| formula | space group | method | result |
|---|---|---|---|
| Sr7YZn8Ga16Pt8 | Imm2 | ML-DFT-r2SCAN | elastic constant (C11) 131 GPa |
| MnMoO4 | Imma | ML-r2SCAN+U | Debye temperature of the mean phonon frequency 706 K |
| Hf4InSiC2 | P-6m2 | ML-DFT-r2SCAN | universal anisotropy index 0.060 |
| KHfSe2Cl | P21/m | ML-DFT-r2SCAN | r2SCAN gap without the coupling 1.57 eV |